Surrogate-model predictions

Ca3SnO(110) covered by germanium(100) / estimated r2SCAN+rVV10 / work of separation 1.4 J/m²
Pmn21 TaIrTe4(001) on P63/mmc Ta4AlC3(0001) / estimated r2SCAN+rVV10 / work of separation 1.5 J/m²
scandium disilicate (010) covered by indium arsenide (100) / estimated r2SCAN+rVV10 / work of separation 0.9 J/m²
InGaSb2(100) [zincblende (110)] covered by magnesium fluoride (110) / estimated r2SCAN+rVV10 / work of separation 0.6 J/m²
rubidium telluride (111) covered by dinickel silicide (001) / estimated r2SCAN+rVV10 (remark: this method failed a lab check: work of separation) / work of separation 0.7 J/m²
molybdenum diselenide (0001) covered by YRh2(111) / estimated r2SCAN+rVV10 (remark: this method failed a lab check: work of separation) / work of separation 1.6 J/m²
Fd-3m LuRh2(111) on Pa-3 RuTe2(111) / estimated r2SCAN+rVV10 (remark: this method failed a lab check: work of separation) / work of separation 2.9 J/m²
triiron silicide (111) covered by bcc tungsten(111) / estimated r2SCAN+rVV10 / work of separation 5.7 J/m²
Co2FeAl(111) covered by Nb2Se3(10-1) / estimated r2SCAN+rVV10 / work of separation 1.8 J/m²
tantalum(110)/Ta-ended tantalum nitride (0001) (ε-TaN structure) / estimated r2SCAN+rVV10 (remark: this method has passed no lab check, and failed one on pairs that react) / work of separation 5.6 J/m²
V(110) on TiSi2(001) (C54 structure) / estimated r2SCAN+rVV10 (remark: this method has passed no lab check, and failed one on pairs that react) / work of separation 4.9 J/m²
potassium magnesium fluoride (100) covered by Ca4P2O(110) / estimated r2SCAN+rVV10 / work of separation 0.6 J/m²
nickel monosilicide (111) covered by platinum(111) / estimated r2SCAN+rVV10 / work of separation 4.6 J/m²
TaMoN(001) covered by molybdenum diboride (10-14) / estimated r2SCAN+rVV10 / work of separation 2.5 J/m²
magnesium telluride (10-10) covered by magnesium antimonate (001) / estimated r2SCAN+rVV10 / work of separation 1.6 J/m²
nickel arsenide (10-10) covered by iridium(100) / estimated r2SCAN+rVV10 / work of separation 3.4 J/m²
tungsten diboride (0001) covered by LaZn(100) / estimated r2SCAN+rVV10 / work of separation 3.6 J/m²
aluminum phosphide (100) covered by strontium selenide (100) / estimated r2SCAN+rVV10 / work of separation 0.8 J/m²
Bi3Se4(0001) covered by Nb3Au(111) / estimated r2SCAN+rVV10 / work of separation 3 J/m²
Pm-3m VTc(100) on Fm-3m Ir2P(100) / estimated r2SCAN+rVV10 / work of separation 6 J/m²
Ge4As2Te7(0001) covered by rubidium hexachlorotellurate (110) / estimated r2SCAN+rVV10 / work of separation 0.2 J/m²
Fm-3m Ca(111) on Fm-3m SrF2(111) / estimated r2SCAN+rVV10 (remark: this method failed a lab check: work of separation) / work of separation 0.8 J/m²
BaMg2Sb2(10-11) covered by nickel monoboride (010) / estimated r2SCAN+rVV10 (remark: this method failed a lab check: work of separation) / work of separation 1.1 J/m²
Sr4As2O(001) covered by ThGe(100) / estimated r2SCAN+rVV10 (remark: this method failed a lab check: work of separation) / work of separation 0.7 J/m²